A fitted model's guesses for known or invented materials.

[ML-r2SCAN meta-GGA] La8Ag2Se (space group C2/m): formation energy per atom including spin-orbit coupling = -0.45 eV atom⁻¹